- SrC2O5 [Pc]: ML-HSE06 hybrid DFT (remark: without LO-TO splitting) highest Γ-point phonon frequency 1722 1/cm
- CsLaSe2 [R-3m, No. 166]: ML-G0W0 with spin-orbit coupling predicted electronic band gap 3.49 eV